Estimated by a model fitted to DFT

Formula  Space group  Case  Theory  Migration barrier [eV]
cubic Ge  No. 227  interstitial O diffusion, diamond-cubic, -2 charge state  ML-predicted HSE06 hybrid DFT  1.38